Estimates for ideal, clean interfaces

Crystal; Method; Remark; Interfacial work of separation [J/m2]
NbGe₂(10-11) (P6₂22) covered by Cu(110) (Fm-3m); ML-r2SCAN+rVV10; -; 2.89
PbSb₂O₆(11-20) (P-31m) covered by Sr₂Ge(100) (Pnma); ML-r2SCAN+rVV10; -; 2.18
Ba₄As₂O(001) (I4/mmm) covered by Bi₂Ir₂O₇(100) (Fd-3m); ML-r2SCAN+rVV10; this method failed a lab check: work of separation; 2.4
Sb₂Te₂Se(0001) (R-3m) covered by CoSi₂(110) (Fm-3m); ML-r2SCAN+rVV10; this method failed a lab check: work of separation; 0.82
La(110) (Fm-3m) covered by LaMg₂(111) (Fd-3m); ML-r2SCAN+rVV10; -; 1.92
BaF₂(110) (Fm-3m) covered by LaPd₃(110) (Pm-3m); ML-r2SCAN+rVV10; this method failed a lab check: work of separation; 1.35
TiSe₂(0001) (P-3m1) covered by PdTe₂(0001) (P-3m1); ML-r2SCAN+rVV10; -; 0.35
Nb₅N₆(10-10) (P6₃/mcm) covered by V₂AlC(0001) (P6₃/mmc); ML-r2SCAN+rVV10; -; 4.35